Approximate values: calculated results with some random noise added.

Property: electron barrier; system: HfSi2 on CdZnTe2(001) (remark: this method failed a lab check: a barrier's change between two contacts on one III–V crystal; this method failed a lab check: a barrier's change between two nitrides or other such compounds on Si or Ge); approximate r²SCAN with HSE06 band edges value: 0.7 eV.
For Os on AlGaSb2(110) (remark: this method failed a lab check: a barrier's change between two contacts on one III–V crystal; this method failed a lab check: a barrier's change between two nitrides or other such compounds on Si or Ge), we find the approximate r²SCAN with HSE06 band edges electron barrier to be about 0.40 eV.
Applied to a fcc Ag(111) contact to hexagonal Na3As(0001) (remark: this method failed a lab check: a barrier's change between two metals on one substrate), approximate r²SCAN+rVV10 with HSE06 band edges gives the electron barrier as 0.19 eV.
Result for a GaN channel with a Sc0.7Y0.3O1.5 dielectric (remark: a learned potential made the glass; this method failed a lab check: barrier for electrons), approximate r²SCAN with hybrid band edges level, electron barrier: about 1.7 eV.
For an orthorhombic HfSi2(010) contact to HfO2(010) (Pbca) (remark: this method failed a lab check: a barrier's change between two metals on one substrate), the electron barrier expected from approximate r²SCAN+rVV10 with HSE06 band edges is 1.63 eV.
For reference, the approximate r²SCAN+rVV10 with HSE06 band edges electron barrier for a bcc Nb(110) contact to h-YInO3(11-20) (remark: this method failed a lab check: a barrier's change between two metals on one substrate) is -0.3 eV.
For the electron barrier of Ni5Ga3 on AlGaAs2(001) (remark: this method failed its lab check), approximate r²SCAN with HSE06 band edges yields about 1.41 eV.
The value we adopt for the approximate r²SCAN+rVV10 with HSE06 band edges electron barrier of Zn(0001) on ZrO2(101) (tetragonal zirconia structure) is about 1.02 eV.
Note on Zr2Ag on c-BN(110) (remark: this method failed its lab check): electron barrier with approximate r²SCAN with HSE06 band edges is 3.46 eV.
Density functional theory with approximate r²SCAN+rVV10 with HSE06 band edges puts the electron barrier for a tetragonal TiAlN2(001) [rock salt (100)] contact to orthorhombic LiC(101) (remark: this method failed a lab check: a barrier's change between two metals on one substrate) at 0.49 eV.
Estimated electron barrier for a 1T-PdTe2(0001) contact to rhombohedral NiBr2(0001) (remark: this method failed a lab check: a barrier's change between two metals on one substrate) (approximate r²SCAN+rVV10 with HSE06 band edges): about 1.74 eV.
In the case of an orthorhombic Pd3Te2(010) contact to tetragonal ZnSiAs2(100) (remark: this method failed a lab check: a barrier's change between two metals on one substrate), the electron barrier from approximate r²SCAN+rVV10 with HSE06 band edges is about 1.66 eV.
In this work, the electron barrier for Ce(001) bonded to TiO2-terminated BaTiO3(001) (cubic perovskite structure) at the approximate r²SCAN+rVV10 with HSE06 band edges level is -0.1 eV.
According to approximate r²SCAN with HSE06 band edges, the electron barrier for TaPd2 on AlGaN2(10-10) (remark: this method failed its lab check) equals about 1.8 eV.
The electron barrier obtained with approximate r²SCAN+rVV10 with HSE06 band edges for an orthorhombic Ru2Si(001) contact to orthorhombic Ta3N5(001) (remark: this method failed a lab check: a barrier's change between two metals on one substrate) is about 0.68 eV.
